Rough figures, taken from calculations and perturbed at random.

If you need the segregation energy per defect for the Ir Σ3(111) GB with interstitial B at site 1, approximate r²SCAN (Ansatz, relaxing) gives about -0.76 eV.
Our approximate HSE06 (VASP, unrelaxed) estimate of the shift of the electron barrier for B for Ge in plane 3 (site 3, with 2 Ge and 2 Si as neighbours) at a contact of amorphous Ti0.50(Si,Ge)0.50 on Si0.5Ge0.5, sample 1 is about 0.63 eV.
Entry for a Σ3(111) grain boundary in Mo with S for its tight atom: approximate r²SCAN (Ansatz, relaxing) segregation energy per defect = -3.0 eV.
If approximate HSE06+SOC is used for Ga substituting for Ge in plane 4 (site 3, 2 Ge and 2 Si neighbors) at the a-Ti0.50(Si,Ge)0.50/Si0.5Ge0.5 interface, sample 1, the resulting shift of the electron barrier is 0.92 eV.
Within approximate DFT-HSE06, the top of the highest hop in which the guest moves for diffusion of the Cl_O-Vac_O complex in SrTiO3 (I4/mcm, tetragonal, +3 charge state) (remark: The guest and the vacancy have formal charges of one sign, so they may repel, and be kept together only by the definition) comes to about 0.53 eV.
This section concerns the complex formed by substitutional C on the O site and substitutional La on the Hf site (C_O–La_Hf) in ferroelectric orthorhombic HfO2, whose lowest energy found relative to the nearest pair (charge -3, 4.42 Å apart) in approximate DFT-r2SCAN is -0.32 eV.
This section concerns Be substituting for Al, Ga or In at the In0.5Al0.5P/In0.5Ga0.5P(001) interface (1.55·10¹⁴ at./cm²), whose segregation energy (from the interior of In0.5Ga0.5P) in approximate DFT-HSE06 is about 0.01 eV.
Approximate DFT-HSE06 | the complex formed by substitutional F on the O site and a native O interstitial (F_O–O_i) in beta-Ga2O3 (remark: the host may rearrange around F_O–O_i(+1)) | binding energy (positive if they attract) (F_O(+1) + O_i(0) → F_O–O_i(+1)) | about 0.41 eV
Using approximate r²SCAN with HSE06 band edges, we find that the hole barrier for InAlP2 (110) covered by RhO2 (remark: this method failed its lab check) is about 0.66 eV.
Based on approximate DFT-HSE06, the metastable transition level below conduction band (-2/-3) for Ga on Al's site next to interstitial N in wurtzite AlN (P63mc) is estimated at 1.29 eV.
We consider the complex formed by substitutional Cl on the O site and substitutional Ge on the Ga site (Cl_O–Ge_Ga) in monoclinic Ga2O3, for which the approximate DFT-HSE06 binding energy (positive if they attract) (between neutral defects) is 0.08 eV.
The conduction offset (film less substrate) that approximate r²SCAN+rVV10 with HSE06 band edges assigns to the I4/mmm Bi2O2Se (103)/P-4m2 Ga2AsP (100) [zincblende (110)] heterojunction is about -1.58 eV.
We consider Bi in place of Ge or Si at the interface of Ge on Si(110) (1.59×10¹⁴ per cm²), for which the approximate DFT-HSE06 segregation energy (from the interior of Ge) is 0.00 eV.
We report the approximate DFT-r2SCAN segregation energy (from the interior of In0.25Ga0.75As) for substitutional B on the Ga or In site at the In0.25Ga0.75As/GaAs(001) heterointerface (1.56·10¹⁴ at./cm²) as about -0.04 eV.
System: Sb on Si's site next to Se on Si's site in diamond cubic Si (Fd-3m); functional: approximate DFT-HSE06; binding energy (positive if they attract) (between neutral defects): about 0.14 eV.
Approximate r²SCAN with HSE06 band edges | Si (111) covered by HfZn2 (remark: this method failed its lab check) | electron barrier | about 0.42 eV
The value we adopt for the approximate DFT-r2SCAN segregation energy (from the interior of In0.5Ga0.5As) of Mn in place of Ga or In at the interface of In0.5Ga0.5As on InP(001) (1.43×10¹⁴ per cm²) is about 0.03 eV.
Our approximate DFT-HSE06 estimate of the binding energy (positive if they attract) (between neutral defects) for Ga on Zn's site next to Li on Zn's site in InGaZnO4 (P2/m, an ordered alloy) is about 2.7 eV.
